# Machine-learning estimates for materials that may not exist

Crystal, Symmetry, System, Functional, Defect formation energy E_form of a closely spaced antisite pair [eV]
Ni4RhSc, F-43m, "paired Rh-on-Ni and Ni-on-Rh antisites, charge: 0", ML-r2SCAN, 0.07
Au2Fe3Ga, Pmmn, "paired Ga-on-Fe and Fe-on-Ga antisites, charge: 0", ML-r2SCAN, 0.31
FGaO3Sn, P2_1/c, "paired F-on-O and O-on-F antisites, charge: 0", ML-r2SCAN+rVV10, 0.90
rynersonite (CaO6Ta2), -, "paired Ca-on-Ta and Ta-on-Ca antisites, charge: 0", ML-r2SCAN, 4.01
CoGa2Mn5, C2/m, "paired Co-on-Ga and Ga-on-Co antisites, charge: 0", ML-r2SCAN, 0.20
GeSc2SiTi2, P4mm, "paired Ge-on-Si and Si-on-Ge antisites, charge: 0", ML-r2SCAN, 0.01
MnMoSe4, P-6m2, "paired Mo-on-Se and Se-on-Mo antisites, charge: 0", ML-r2SCAN+rVV10, 7.00
CoNbO4, P2/c, "Nb and Co on each other's sites, charge: 0", ML-r2SCAN, 1.33